Estimated by a model fitted to DFT

* P6/mmm NbB2(10-11) on P63/mmc Lu(10-10): estimated r²SCAN+rVV10 work of separation W_sep 3.4 J/m^2